- SrZr0.25Hf0.75O3–BaZrO3 heterointerface, strained to SrHf0.75Ti0.25O3 (001): an ML model of a dielectric-dependent hybrid + SOC (remark: this method failed a lab check) ΔE_v (SrZr0.25Hf0.75O3 relative to BaZrO3) -0.10 eV